Machine-learning estimates, not calculations

Within ML-predicted HSE, F on O's site next to interstitial N in beta-Ga2O3 (space group C2/m) (remark: shallow levels aren't counted) is found to have a (+3/+2) triple donor level above the valence band of 0.89 eV. Within ML-estimated HSE, the S_Ge–As_Si complex in zincblende SiGe (ordered alloy structure) is found to have a pairing energy (positive if bound) for neutral defects of 1.19 eV. The H_i–W_Hf complex in o-HfO2 (space group Pca2_1) was studied in ML-estimated HSE (remark: shallow levels aren't counted), where its (−1/−2) double acceptor level above the valence band equals 4.88 eV. The Ta_Zr–La_Zr complex in HfZrO4 (space group Pc) (ordered alloy structure) was studied in ML-estimated HSE (remark: shallow levels aren't counted), where its (−2/−4) transition level below the conduction band equals 0.27 eV. The P_O–Br_O complex in tetragonal SnO was studied in ML-HSE, where its pairing energy (positive if bound) for Br_O (q = +1) + P_O (q = -1) + h⁺ -> (Br_O-P_O) (q = +1) equals 0.45 eV. The F_i–Be_In complex in bixbyite In2O3 was studied in ML-predicted HSE, where its pairing energy (positive if bound) for Fermi level at the conduction band minimum equals -0.22 eV. The Zn_Al–Be_Al complex in corundum (Al2O3) was studied in ML-HSE, where its pairing energy (positive if bound) for Be_Al (q = +1) + Zn_Al (q = +1) -> (Be_Al-Zn_Al) (q = +2) equals 0.13 eV. The Cu_i–P_Si complex in diamond cubic Si was studied in ML-HSE, where its pairing energy (positive if bound) for neutral defects equals 0.45 eV. The O_i–K_i complex in β-Si3N4 was studied in estimated HSE, where its pairing energy (positive if bound) for K_i (q = +1) + O_i (q = 0) -> (K_i-O_i) (q = +1) equals 0.62 eV. The Ti_Zr–Ti_Zr complex in baddeleyite (ZrO2) was studied in estimated HSE, where its pairing energy (positive if bound) for Ti_Zr (q = -1) + Ti_Zr (q = -1) -> (Ti_Zr-Ti_Zr) (q = -2) equals -0.11 eV. Within estimated r²SCAN, V_W-mediated K_W diffusion in bcc W (space group Im-3m) is found to have a migration barrier of 2.22 eV. The Sn_Si–Mg_C complex in 4H-SiC was studied in estimated HSE (remark: shallow levels aren't counted), where its (+2/+1) double donor level above the valence band equals 0.67 eV. Within surrogate HSE, the Mg_Hf–Hf_O complex in zircon-type HfSiO4 is found to have a pairing energy (positive if bound) for Hf_O (q = -1) + Mg_Hf (q = -2) -> (Hf_O-Mg_Hf) (q = -3) of -0.07 eV. Within ML-HSE, the O_P–In_Ga complex in zincblende GaP is found to have a pairing energy (positive if bound) for In_Ga (q = 0) + O_P (q = +1) -> (In_Ga-O_P) (q = +1) of 0.37 eV. Si on Al's site next to Te on N's site in wurtzite AlN (space group P63mc) was studied in ML-HSE (remark: shallow levels aren't counted), where its (+1/0) donor level above the valence band equals 4.31 eV. The Y_In–Sc_Ga complex in InGaZnO4 (space group P2/m) (ordered alloy structure) was studied in ML-estimated HSE (remark: shallow levels aren't counted), where its (+1/0) donor level above the valence band equals 0.04 eV.